| Crystal | Method | Remark | Result |
|---|---|---|---|
| AlAs/GaAs0.375P0.625 on InP(001) | ML-HSE06 + spin-orbit coupling | this method failed a lab check | valence band offset of AlAs with respect to GaAs0.375P0.625 -0.45 eV |
| AlP/Hg0.1875Cd0.8125Se on GaSb(001) | ML-HSE06 + spin-orbit coupling | this method failed a lab check | valence band offset of AlP with respect to Hg0.1875Cd0.8125Se 0.31 eV |
| InAs/Ge0.90625Sn0.09375 on GaAs(001) | ML-HSE06 + spin-orbit coupling | this method failed a lab check | valence band offset of InAs with respect to Ge0.90625Sn0.09375 -0.40 eV |
| In0.6875Al0.3125P/Cd0.375Mg0.625S0.125Se0.875 on GaSb(001) | ML-HSE06 + spin-orbit coupling | this method failed a lab check | valence band offset of In0.6875Al0.3125P with respect to Cd0.375Mg0.625S0.125Se0.875 0.96 eV |